Estimates from a network trained on simulations:

ML-r2SCAN meta-GGA gives a (130) slab of cesium gallium aluminum selenide Cs2GaAlSe4 (space group C2) a surface energy of 0.2 J m⁻². ML-r2SCAN meta-GGA gives a (201) slab of ZrLa2Ca7K2O14 (space group C2/m) a surface energy of 0.7 J m⁻². ML-r2SCAN meta-GGA predicts that a (131) slab of W3GeB3 (space group Cmcm) has a surface energy of 1.7 J m⁻². ML-r2SCAN meta-GGA gives the (310) surface of TiCd (space group Fd-3m) a surface energy of 1.4 J m⁻². ML-r2SCAN+rVV10 predicts that the (211) surface of BeIn4Sb5 (space group I-4) has a surface energy of 0.6 J m⁻². ML-r2SCAN meta-GGA gives the (10-10) surface of GaSb (space group P63mc) a surface energy of 0.5 J m⁻². ML-r2SCAN+rVV10 gives a (110) slab of cesium strontium telluride Cs2SrTe2 (space group Ibam) a surface energy of 0.2 J m⁻². ML-r2SCAN meta-GGA gives the (10-11) surface of Mn2CrO6 (space group P-31m) a surface energy of 1.1 J m⁻². ML-r2SCAN meta-GGA predicts that a (102) slab of zirconium niobium oxide ZrNbO4 (space group I-4m2) has a surface energy of 1.0 J m⁻². ML-r2SCAN meta-GGA predicts that the (221) surface of Y2U3Si4 (space group P41212) has a surface energy of 1.4 J m⁻². ML-r2SCAN meta-GGA predicts that a (10-10) slab of molybdenum aluminum nitride Mo2AlN (space group P63/mmc) has a surface energy of 1.7 J m⁻². ML-r2SCAN meta-GGA gives a (001) slab of InRa2O3Br (space group P4/nmm) a surface energy of 0.1 J m⁻².